amorphous Al55Si25Ni12Mo8 oxide
functional: ML-r2SCAN meta-GGA
remark: a learned potential made the glass
static dielectric constant: 7.7

amorphous Si41Te41S18
functional: ML-r2SCAN meta-GGA
remark: a learned potential made the glass
static dielectric constant: 9.0

lanthanum hafnium aluminum oxide glass (La0.39Hf0.36Al0.25O1.68)
functional: ML-r2SCAN meta-GGA
remark: a learned potential made the glass
static dielectric constant: 19.1

silicon aluminum zinc oxide glass (Si0.48Al0.31Zn0.21O1.635)
functional: ML-r2SCAN meta-GGA
remark: a learned potential made the glass
static dielectric constant: 6.43

silicon zinc oxide glass (Si0.74Zn0.26O1.74)
functional: ML-r2SCAN meta-GGA
remark: a learned potential made the glass
static dielectric constant: 5.26

Si24.1B16.1O34.7N25.1 glass
functional: ML-r2SCAN meta-GGA
remark: a learned potential made the glass
static dielectric constant: 4.93

silicon bismuth aluminum boron oxide glass (Si0.7Bi0.17Al0.07B0.06O1.85)
functional: ML-r2SCAN meta-GGA
remark: a learned potential made the glass
static dielectric constant: 5.86

potassium silicon zirconium oxide glass (K0.52Si0.26Zr0.22O1.22)
functional: ML-r2SCAN meta-GGA
remark: a learned potential made the glass
static dielectric constant: 9.2

(Hf0.81Ti0.19)O2 glass
functional: ML-r2SCAN meta-GGA
remark: a learned potential made the glass
static dielectric constant: 20.8

S-Se-Ge glass (33 at.% Se and 32 at.% Ge, balance S)
functional: ML-r2SCAN meta-GGA
remark: a learned potential made the glass
static dielectric constant: 6.85

Se-Ba-As glass (36 at.% Ba and 19 at.% As, balance Se)
functional: ML-r2SCAN meta-GGA
remark: a learned potential made the glass
static dielectric constant: 16.1

Si-B-Te-O glass (cation ratio Si:B:Te = 83:10:7)
functional: ML-r2SCAN meta-GGA
remark: a learned potential made the glass
static dielectric constant: 4.11

aluminum magnesium phosphorus germanium oxide glass (Al0.71Mg0.16P0.08Ge0.05O1.525)
functional: ML-r2SCAN meta-GGA
remark: a learned potential made the glass
static dielectric constant: 8.1

Hf20Zr12.1Al5.7O41.7N20.6 glass
functional: ML-r2SCAN meta-GGA
remark: a learned potential made the glass
static dielectric constant: 22.9

Se-Sn-Te-As glass (16 at.% Sn, 13 at.% Te and 8 at.% As, balance Se)
functional: ML-r2SCAN meta-GGA
remark: a learned potential made the glass
static dielectric constant: 14.6

Si24Mg21.3O25.1N29.5 glass
functional: ML-r2SCAN meta-GGA
remark: a learned potential made the glass
static dielectric constant: 9.3

lanthanum zirconium tantalum oxide glass (La0.57Zr0.27Ta0.16O1.795)
functional: ML-r2SCAN meta-GGA
remark: a learned potential made the glass
static dielectric constant: 24.3

Nb20.7Ge8.7Y6.9O32.5N31.2 glass
functional: ML-r2SCAN meta-GGA
remark: a learned potential made the glass
static dielectric constant: 23.8

amorphous Hf88Al6B6 oxynitride with 77% N
functional: ML-r2SCAN meta-GGA
remark: a learned potential made the glass
static dielectric constant: 24.7

amorphous Al46Si26Ba18K10 oxide
functional: ML-r2SCAN meta-GGA
remark: a learned potential made the glass
static dielectric constant: 8.1

amorphous Si82Al18 oxynitride with 50% N
functional: ML-r2SCAN meta-GGA
remark: a learned potential made the glass
static dielectric constant: 6.93

Sn-Zn-Hf-O glass (cation ratio Sn:Zn:Hf = 87:9:4)
functional: ML-r2SCAN meta-GGA
remark: a learned potential made the glass
static dielectric constant: 14.9

Si-Y-La-O glass (cation ratio Si:Y:La = 79:16:5)
functional: ML-r2SCAN meta-GGA
remark: a learned potential made the glass
static dielectric constant: 6.42

amorphous Hf39Sr33Fe18P10 oxide
functional: ML-r2SCAN meta-GGA
remark: a learned potential made the glass
static dielectric constant: 13.6

Te-Ge-Si glass (13 at.% Ge and 8 at.% Si, balance Te)
functional: ML-r2SCAN meta-GGA
remark: a learned potential made the glass
static dielectric constant: 24.2

Ba-Fe-Se glass (17 at.% Fe and 9 at.% Se, balance Ba)
functional: ML-r2SCAN meta-GGA
remark: a learned potential made the glass
static dielectric constant: 16.3

amorphous Zn83S17 oxide
functional: ML-r2SCAN meta-GGA
remark: a learned potential made the glass
static dielectric constant: 11.1

Si-S-Se-As glass (22 at.% S, 14 at.% Se and 10 at.% As, balance Si)
functional: ML-r2SCAN meta-GGA
remark: a learned potential made the glass
static dielectric constant: 9.0

amorphous Al oxynitride with 18% N
functional: ML-r2SCAN meta-GGA
remark: a learned potential made the glass
static dielectric constant: 8.9

B-Zn-O glass (cation ratio B:Zn = 76:24)
functional: ML-r2SCAN meta-GGA
remark: a learned potential made the glass
static dielectric constant: 5.65

lanthanum silicon germanium oxide glass (La0.5Si0.42Ge0.08O1.75)
functional: ML-r2SCAN meta-GGA
remark: a learned potential made the glass
static dielectric constant: 14.2

amorphous Hf66Y34 oxynitride with 14% N
functional: ML-r2SCAN meta-GGA
remark: a learned potential made the glass
static dielectric constant: 20.5